rhombohedral Li7TaO6 (R3, #146), interchange of one Li atom and one Ta atom, charge: 0 by ML-r²SCAN => formation energy of a pair of neighbouring anti-site defects 2.3 eV
triclinic Tl3B3Se10 (P-1, #2), interchange of one Se atom and one B atom, charge: 0 by ML-r²SCAN => formation energy of a pair of neighbouring anti-site defects 2.2 eV
Cs4Pb8Sn (I4mm), Pb and Sn on each other's sites, charge: 0 by ML-r²SCAN+rVV10 => formation energy of a pair of neighbouring anti-site defects -0.1 eV
monoclinic Ba4CN3 (P2/c, #13), interchange of one C atom and one N atom, charge: 0 by ML-r²SCAN => formation energy of a pair of neighbouring anti-site defects 1.8 eV
monoclinic Na2Th(PO4)2 (C2/c, #15), interchange of one Na atom and one Th atom, charge: 0 by ML-r²SCAN => formation energy of a pair of neighbouring anti-site defects 1.3 eV
SrPd2Sb2 (I4/mmm), Sb and Sr on each other's sites, charge: 0 by ML-r²SCAN => formation energy of a pair of neighbouring anti-site defects 3.1 eV
anticotunnite Mg2Si, interchange of one Mg atom and one Si atom, charge: 0 by ML-r²SCAN => formation energy of a pair of neighbouring anti-site defects 2.1 eV
tetragonal ZnSnP2 (I-42d, #122), interchange of one Zn atom and one P atom, charge: 0 by ML-r²SCAN+rVV10 => formation energy of a pair of neighbouring anti-site defects 2.5 eV
orthorhombic Na6Mg6Sc4In3Pd6 (Cmmm, #65), interchange of one Na atom and one Pd atom, charge: 0 by ML-r²SCAN => formation energy of a pair of neighbouring anti-site defects 0.7 eV
tetragonal MnCuSn4 (P4/mcc, #124), interchange of one Mn atom and one Cu atom, charge: 0 by ML-r²SCAN => formation energy of a pair of neighbouring anti-site defects 0.3 eV
orthorhombic CaZrSe3 (Pnma, #62), interchange of one Se atom and one Ca atom, charge: 0 by ML-r²SCAN => formation energy of a pair of neighbouring anti-site defects 3.9 eV
Mg2Sn (Fm-3m), Mg and Sn on each other's sites, charge: 0 by ML-r²SCAN => formation energy of a pair of neighbouring anti-site defects 3.5 eV
tetragonal LuCuAs2 (P4/nmm, #129), interchange of one Cu atom and one As atom, charge: 0 by ML-r²SCAN => formation energy of a pair of neighbouring anti-site defects 2.6 eV
BaBiTaO5 (C2/c), Bi and Ta on each other's sites, charge: 0 by ML-r²SCAN => formation energy of a pair of neighbouring anti-site defects 1.9 eV
trigonal AsSe2 (P-3m1, #164), interchange of one As atom and one Se atom, charge: 0 by ML-r²SCAN => formation energy of a pair of neighbouring anti-site defects 0.5 eV
Pt5Nb3 (Pbam), Nb and Pt on each other's sites, charge: 0 by ML-r²SCAN => formation energy of a pair of neighbouring anti-site defects 1.3 eV